{"formula": "La2Mg2ZnSb4Au3", "sg": "I-42m", "xc": "ML-r2SCAN+rVV10", "plasma frequency [eV]": 2.95}
{"formula": "Ca2Ge3Ga2", "sg": "C2/m", "xc": "ML-DFT-r2SCAN", "plasma frequency [eV]": 3.07}
{"formula": "LiPrSi2", "sg": "I41/amd", "xc": "ML-DFT-r2SCAN", "plasma frequency [eV]": 2.83}
{"formula": "YSbIrRh11", "sg": "P4/mmm", "xc": "ML-DFT-r2SCAN", "plasma frequency [eV]": 4.46}
{"formula": "Ga9Co2Y3", "sg": "Immm", "xc": "ML-DFT-r2SCAN", "plasma frequency [eV]": 2.50}
{"formula": "Nd3Ta", "sg": "Cmmm", "xc": "ML-DFT-r2SCAN", "plasma frequency [eV]": 3.36}
{"formula": "Ba8Pd3Sb", "sg": "R-3m", "xc": "ML-r2SCAN+rVV10", "plasma frequency [eV]": 1.86}
{"formula": "Au4Pd5Mn2", "sg": "P3m1", "xc": "ML-DFT-r2SCAN", "plasma frequency [eV]": 4.67}
{"formula": "Ti4La3As4", "sg": "Immm", "xc": "ML-DFT-r2SCAN", "plasma frequency [eV]": 1.91}
{"formula": "Ga6Ni6Tm", "sg": "Immm", "xc": "ML-DFT-r2SCAN", "plasma frequency [eV]": 3.51}
{"formula": "Au4Sn2Y", "sg": "I4/mmm", "xc": "an ML model of the bands' velocities (r2SCAN, with PBEsol's spin-orbit correction)", "plasma energy in r2SCAN [eV]": 4.75}
{"formula": "Ti5CSe4", "sg": "I4/m", "xc": "ML-DFT-r2SCAN", "plasma frequency [eV]": 2.13}
{"formula": "Ba2Au7Bi", "sg": "P-4m2", "xc": "ML-DFT-r2SCAN", "plasma frequency [eV]": 3.57}
{"formula": "Pt5Mg", "sg": "Cmmm", "xc": "ML-DFT-r2SCAN", "plasma frequency [eV]": 5.12}
{"formula": "Ni9Ti2Ta4La3", "sg": "P4/mmm", "xc": "ML-DFT-r2SCAN", "plasma frequency [eV]": 3.42}
{"formula": "Sr3Nb4", "sg": "I4/mmm", "xc": "ML-DFT-r2SCAN", "plasma frequency [eV]": 2.91}
{"formula": "Cu5Zn3Ba5Ge6", "sg": "Cmmm", "xc": "ML-DFT-r2SCAN", "plasma frequency [eV]": 2.91}
{"formula": "ScEuGe3", "sg": "I4mm", "xc": "ML-DFT-r2SCAN", "plasma frequency [eV]": 3.10}
{"formula": "W3Ag3Re16NbTa", "sg": "Immm", "xc": "ML-DFT-r2SCAN", "plasma frequency [eV]": 3.67}
{"formula": "ordered Ba0.5Sr1.5SnAs3Ru3", "sg": "P-4m2", "xc": "ML-DFT-r2SCAN", "plasma frequency [eV]": 3.09}
{"formula": "TiVTa6", "sg": "Pm-3", "xc": "ML-DFT-r2SCAN", "plasma frequency [eV]": 3.53}
{"formula": "Pt9Pd2Nb", "sg": "P4/mmm", "xc": "ML-DFT-r2SCAN", "plasma frequency [eV]": 4.30}
{"formula": "SnTe4Ir2RuRh", "sg": "Pmma", "xc": "ML-DFT-r2SCAN", "plasma frequency [eV]": 3.02}
{"formula": "TiRu2Sn2", "sg": "Pmmn", "xc": "ML-DFT-r2SCAN", "plasma frequency [eV]": 2.82}